Predictions of a model fitted to DFT

According to ML-hybrid DFT (HSE06), Hᵢ in GaInO₃ (#194) (remark: further charges may be stable) has a transition level above valence band (+1/0) of 3.3 eV.
At the ML-r2SCAN+rVV10 level, amorphous Ta82Sc18 oxide (remark: a learned potential made the glass) shows a density of 7.2 g/cm³.